{"formula": "NiIn2SiP4", "sg": "I-42m", "case": "In–Si antisite pair, charge: 0", "xc": "ML-r²SCAN", "energy to exchange two nearby atoms [eV]": 0.34}
{"formula": "Ag2Hg6Ge3S10", "sg": "R3m", "xc": "ML-r²SCAN+rVV10", "predicted band gap [eV]": 0.90}
{"formula": "InP/In0.3125Al0.6875As0.5Sb0.5 heterojunction grown on InAs0.0625P0.9375(001)", "xc": "ML-HSE06 + spin-orbit coupling", "remark": "this method failed a lab check", "electron barrier from the first layer into the second [eV]": 0.71}
{"formula": "Ni2MgMoO6", "sg": "P21/c", "case": "V_O, at the chemical potential limit most favorable to the defect", "xc": "ML-r²SCAN with HSE06 band edges", "remark": "further charges may be stable", "formation energy with Fermi level in mid gap [eV]": -0.01}